Machine-learning estimates, not calculations

Within estimated r2SCAN+rVV10, a film of Mo3Te4(10-11) on Os(10-11) is found to have a work of separation per unit area of 2.23 J/m².
a film of Hf2Te(100) on Cu2HgGeS4(110) was studied in estimated r2SCAN+rVV10 (remark: this method failed a lab check: work of separation), where its work of separation per unit area equals 1.45 J/m².
Within estimated r2SCAN+rVV10, a film of TaS2(0001) on Ir2Si(100) is found to have a work of separation per unit area of 1.86 J/m².
Within estimated r2SCAN+rVV10, a film of ZnSe2(110) on ZnRh2O4(110) is found to have a work of separation per unit area of 2.15 J/m².
Within estimated r2SCAN+rVV10, Immm Na2PtO2(011) on Pnma GdAlO3(110) is found to have a work of separation per unit area of 1.42 J/m².
a film of KErS2(10-14) on BaHfN2(001) was studied in estimated r2SCAN+rVV10, where its work of separation per unit area equals 1 J/m².
Within estimated r2SCAN+rVV10, a film of Ni2B(101) on TiW(100) [bcc (100)] is found to have a work of separation per unit area of 5.16 J/m².
Within estimated r2SCAN+rVV10, P-6m2 WC(10-10) on Fd-3m Ti2C(100) is found to have a work of separation per unit area of 4.28 J/m².
Within estimated r2SCAN+rVV10, calcium hexaboride-structured YB6(111) with a Co(0001) overlayer (remark: this method has passed no lab check, and failed one on pairs that react) is found to have an interface separation energy of 3.02 J/m².
Within estimated r2SCAN+rVV10, Pm-3m Ba3SnO(110) on P6/mmm TaB2(10-11) is found to have a work of separation per unit area of 1.13 J/m².
Within estimated r2SCAN+rVV10, a film of Y5Ge3(0001) on RbSmS2(0001) (remark: this method failed a lab check: work of separation) is found to have a work of separation per unit area of 0.99 J/m².
P63/mmc BN(0001) on R-3m BaTiF6(11-20) was studied in estimated r2SCAN+rVV10, where its work of separation per unit area equals 0.31 J/m².
Within estimated r2SCAN+rVV10, a film of Ac2O3(01-11) on GaGeTe(0001) is found to have a work of separation per unit area of 0.61 J/m².
Within estimated r2SCAN+rVV10, a film of Y4C5(010) on PbCl2(001) (remark: this method failed a lab check: work of separation) is found to have a work of separation per unit area of 1.33 J/m².
Within estimated r2SCAN+rVV10, a film of TiB2(10-11) on HoRh(110) is found to have a work of separation per unit area of 3.32 J/m².
a film of Tm(0001) on Nb3Ge(111) was studied in estimated r2SCAN+rVV10, where its work of separation per unit area equals 3.22 J/m².
Within estimated r2SCAN+rVV10, a film of PdGe(011) on Ge(111) (remark: this method failed a lab check: work of separation) is found to have a work of separation per unit area of 1.83 J/m².
P6/mmm AlB2(10-12) on P4/mbm Mo3B2(201) was studied in estimated r2SCAN+rVV10, where its work of separation per unit area equals 3.71 J/m².
a film of Zr5Ge3(0001) on Ag2BaSnSe4(010) was studied in estimated r2SCAN+rVV10 (remark: this method failed a lab check: work of separation), where its work of separation per unit area equals 2.25 J/m².
Within estimated r2SCAN+rVV10, a film of MgAu(100) on RhTe(10-11) is found to have a work of separation per unit area of 2.29 J/m².
Within estimated r2SCAN+rVV10, Pm-3m PrCd(111) on Cmcm ScSi(001) is found to have a work of separation per unit area of 1.89 J/m².
Within estimated r2SCAN+rVV10, P63/mmc Ru2B3(10-11) on Pnma NiGe(001) is found to have a work of separation per unit area of 3.01 J/m².
Within estimated r2SCAN+rVV10, a film of BiOI(001) on CaCN2(01-12) is found to have a work of separation per unit area of 0.25 J/m².
Within estimated r2SCAN+rVV10, a film of CaAg(001) on NiAl(110) is found to have a work of separation per unit area of 1.97 J/m².
Within estimated r2SCAN+rVV10, a film of Pt2B(0001) on CaCd2As2(10-11) (remark: this method failed a lab check: work of separation) is found to have a work of separation per unit area of 1.84 J/m².
a film of PdGa(111) on HfTe5(010) was studied in estimated r2SCAN+rVV10, where its work of separation per unit area equals 1.05 J/m².
Within estimated r2SCAN+rVV10, a film of PdCoO2(0001) on LaNi2(110) is found to have a work of separation per unit area of 4.59 J/m².
Within estimated r2SCAN+rVV10, C2/m NbAs2(20-1) on Fm-3m Pb(100) is found to have a work of separation per unit area of 1.29 J/m².
Within estimated r2SCAN+rVV10, a film of Ba3SnO(111) on Ir(111) is found to have a work of separation per unit area of 2.83 J/m².
Within estimated r2SCAN+rVV10, a film of TiC(100) on Sb(0001) is found to have a work of separation per unit area of 0.72 J/m².
Within estimated r2SCAN+rVV10, a film of Au(111) on Zr2InN(0001) is found to have a work of separation per unit area of 3.77 J/m².
a film of Pd3S(001) on MoC(10-10) was studied in estimated r2SCAN+rVV10, where its work of separation per unit area equals 3.23 J/m².